Machine-learning estimates, not calculations

Compound & Method & Remark & Result \\
\hline
tetragonal CdSnAs$_{2}$(100) with a hexagonal Ru$_{2}$B$_{3}$(10$\bar{1}$0) overlayer & ML-r²SCAN+rVV10 & this method failed a lab check: work of separation & work of interfacial separation 1.8 J/m2 \\
TiAl(101)/Mo-terminated CuAl2-structured Mo$_{2}$B(001) & ML-r²SCAN+rVV10 & this method has passed no lab check, and failed one on pairs that react & work of separation (WoS) 4.6 J/m2 \\
Mg(0001) on Mo-ended MoB2(0001) (rhombohedral MoB2 structure) & ML-r²SCAN+rVV10 & this method has passed no lab check, and failed one on pairs that react & work of separation (WoS) 2.6 J/m2 \\
rock-salt MgO(100) with a rhombohedral KNdS$_{2}$(0001) overlayer & ML-r²SCAN+rVV10 & - & work of interfacial separation 0.2 J/m2 \\
tetragonal CsAgO(110) with an α-MoGe$_{2}$(001) overlayer & ML-r²SCAN+rVV10 & this method failed a lab check: work of separation & work of interfacial separation 0.7 J/m2 \\
bcc Li(110) with a cubic ThN(100) overlayer & ML-r²SCAN+rVV10 & - & work of interfacial separation 1.3 J/m2 \\
CsCl-type NdCd(111) with a rhombohedral PtTe(0001) overlayer & ML-r²SCAN+rVV10 & - & work of interfacial separation 1.9 J/m2 \\
Im-3m Nb(110) on I4/mcm Mo5Si3(101) & ML-r²SCAN+rVV10 & - & work of interfacial separation 4.5 J/m2 \\
NiAl(110) on Ta2Si(101) (CuAl2 structure) & ML-r²SCAN+rVV10 & this method has passed no lab check, and failed one on pairs that react & work of separation (WoS) 3.6 J/m2 \\
L21 Co$_{2}$FeAl(111) with an orthorhombic Zr$_{2}$Se(100) overlayer & ML-r²SCAN+rVV10 & - & work of interfacial separation 2.8 J/m2 \\
cubic Li$_{3}$Sb(100) with a hexagonal LaBr$_{3}$(11$\bar{2}$0) overlayer & ML-r²SCAN+rVV10 & - & work of interfacial separation 0.5 J/m2 \\
cubic TaIr$_{3}$(100) with an orthorhombic Cr$_{3}$C$_{2}$(001) overlayer & ML-r²SCAN+rVV10 & - & work of interfacial separation 6.2 J/m2 \\
Fm-3m Ag(110) on P3121 IrGe4(10-11) & ML-r²SCAN+rVV10 & - & work of interfacial separation 1.7 J/m2 \\
cubic RuAl(100) with a η′-Cu$_{6}$Sn$_{5}$(110) overlayer & ML-r²SCAN+rVV10 & - & work of interfacial separation 4.2 J/m2 \\
I4/mmm In(001) on F-43m GaN(110) & ML-r²SCAN+rVV10 & this method failed a lab check: work of separation & work of interfacial separation 1.4 J/m2 \\
perovskite YScO$_{3}$(100) with a L12 VIr$_{3}$(100) overlayer & ML-r²SCAN+rVV10 & this method failed a lab check: work of separation & work of interfacial separation 2.5 J/m2 \\
Pm-3m TmIn3(100) on I4/mcm V5Si3(100) & ML-r²SCAN+rVV10 & - & work of interfacial separation 3.4 J/m2 \\
MAX-phase Zr$_{2}$InN(0001) with an A15 Cr$_{3}$Si(111) overlayer & ML-r²SCAN+rVV10 & - & work of interfacial separation 4.8 J/m2 \\
rhombohedral MgTiO$_{3}$(01$\bar{1}$2) with an orthorhombic MgSiN$_{2}$(010) overlayer & ML-r²SCAN+rVV10 & - & work of interfacial separation 3.3 J/m2 \\
P6/mmm ScB2(11-20) on Pm-3m Ni3Ge(100) & ML-r²SCAN+rVV10 & - & work of interfacial separation 5.4 J/m2 \\
orthorhombic CaAg(111) with a tetragonal CuAl$_{2}$(101) overlayer & ML-r²SCAN+rVV10 & - & work of interfacial separation 1.9 J/m2 \\
cubic SrCl$_{2}$(111) with a fcc Al(110) overlayer & ML-r²SCAN+rVV10 & this method failed a lab check: work of separation & work of interfacial separation 0.3 J/m2 \\
Co(0001) on Ca-ended CaSnO3(010) (orthorhombic perovskite structure) & ML-r²SCAN+rVV10 & this method failed a lab check: a work of adhesion's change between two substrates & work of separation (WoS) 1.2 J/m2 \\
Be(0001)/TiSi$_{2}$(010) (C54 type) & ML-r²SCAN+rVV10 & this method has passed no lab check, and failed one on pairs that react & work of separation (WoS) 2.6 J/m2 \\